ML estimates for possibly hypothetical materials

Compound, Symmetry, System, Functional, Remark, Result
Cs8MnTe2O12, "P2_1, #4", native O interstitial, ML-HSE06, further charges may be stable, (1+/0) CTL above the VBM 0.6 eV
VCoSi/c-BN(001) contact, -, -, ML-r²SCAN, -, energy per unit interface area 4.5 J m-2